Q: What does ML-r²SCAN give for Mg2SiO4 (magnesium orthosilicate) [Pnma]?
A: The ε_∞ (r2SCAN) is 2.73.

Q: What does ML-r2SCAN+rVV10 give for CsCuSe2Te2Y2 [P3m1] (remark: without LO-TO splitting)?
A: The highest Γ-point phonon frequency is 208 cm-1.

Q: What does ML-r²SCAN give for the (110) surface plane of FeGaRh2 [P4/mmm]?
A: The WF is 4.72 eV.

Task: estimate the ML-r²SCAN result for LaAl3In6Rh2 [I41/amd].
Answer: estimated E_gap 0.00 eV

Task: estimate the ML-r2SCAN+rVV10 with HSE06 band edges result for P21/m V2O5(001) on F-43m GaSb(110).
Answer: valence band discontinuity ΔE_v (positive if higher in the film) -2.61 eV

Q: What does ML-r2SCAN with HSE06's shift give for amorphous tantalum aluminum oxide (Ta0.6Al0.4O2.1) (remark: a learned potential made the glass; this method failed a lab check)?
A: The estimated Tauc band gap is 4.85 eV.

Task: estimate the ML-r2SCAN+U result for CrOF3 (chromium oxide trifluoride) [P4_1] (at 300 K).
Answer: isotopically pure lattice thermal conductivity 1.49 W/mK

Task: estimate the ML-r2SCAN+D4 result for a neutral missing Te atom in Bi2S2Te [R-3m] (Te-rich).
Answer: ΔE_f 2.00 eV

Task: estimate the ML-r2SCAN+rVV10 with HSE06 band edges result for YNiSb(110)/Rb2Te(110).
Answer: valence band discontinuity ΔE_v (positive if higher in the film) 2.21 eV

Task: estimate the ML-r²SCAN result for BeMgSe3Zn [Pna2_1].
Answer: estimated E_gap 3.21 eV

Task: estimate the ML-r2SCAN+rVV10 result for CoTePtAu3 [Pmm2].
Answer: rigidity modulus 26.0 GPa

Q: What does ML-HSE06 + SOC give for an AlP0.125As0.875/GaSb0.0625As0.9375 heterostructure, pseudomorphic on Zn0.625Cd0.375Se(001) (remark: this method failed a lab check)?
A: The conduction band discontinuity ΔE_c (positive if higher in the second layer) is -0.25 eV.

Q: What does ML-HSE06 + SOC give for In0.75Al0.25As0.75Sb0.25/In0.25Ga0.75Sb on InAs(001) (remark: this method failed a lab check)?
A: The conduction band discontinuity ΔE_c (positive if higher in the second layer) is 0.44 eV.

Q: What does ML-r2SCAN+rVV10 give for the (011) surface plane of IrTe2 (iridium ditelluride) [Pnnm]?
A: The WF is 4.90 eV.

Task: estimate the ML-r2SCAN with hybrid band edges result for the a-Be0.6B0.4O1.3/GaN interface (remark: a learned potential made the glass; this method failed a lab check).
Answer: conduction-band offset ΔE_c (insulator minus the semiconductor) 3.89 eV

Task: estimate the ML-r2SCAN+rVV10 result for amorphous In-Sb-Te (26 at.% Sb and 15 at.% Te, balance In) (remark: a learned potential made the glass).
Answer: gravimetric density 6.38 g/cm³

Task: estimate the ML-r2SCAN+rVV10 result for Fm-3m KBr(100) on Fm-3m Be2C(111) (remark: this method failed a lab check).
Answer: interfacial work of separation 0.23 J/m²

Task: estimate the ML-r²SCAN result for the (110) surface plane of MnH23C28Cl2O15 [I-4] (from the bulk band edges).
Answer: ionization potential 6.05 eV

Q: What does ML-r2SCAN+rVV10 give for the Sc_Te + Te_Sc antisite pair in Sc4Te3 [R-3m] (charge: 0)?
A: The formation energy of a close antisite pair is 3.71 eV.

Task: estimate the ML-r2SCAN with HSE06 band edges result for a missing F atom in F3Na3O3W [R3] (remark: further charges may be stable).
Answer: donor level (+/0) above E_v 4.63 eV

Q: What does ML-r2SCAN+U+rVV10 give for Cl9Cs3Np2 [P6_3/mmc] (at 300 K)?
A: The isotopically pure lattice thermal conductivity is 0.49 W/mK.

Task: estimate the ML-r2SCAN+rVV10 result for the (0001) surface plane of W2N (ditungsten nitride) [P6_3/mmc].
Answer: WF 5.83 eV

Task: estimate the ML-HSE06 result for the (101) surface plane of CuInO3SSr2 [P4/nmm] (from the bulk band edges).
Answer: ionization potential 4.00 eV

Q: What does ML-r²SCAN give for Mn4FeGe [Cmmm] (remark: without LO-TO splitting)?
A: The highest Γ-point phonon frequency is 287 cm-1.